Surrogate-model predictions

Calculations on F replacing O adjacent to vanadium at an interstitial site in ferroelectric orthorhombic HfO2 with ML-estimated HSE06 hybrid DFT (remark: shallow levels aren't counted) yield a (3+/2+) defect level above the top of the valence band of 3.08 eV.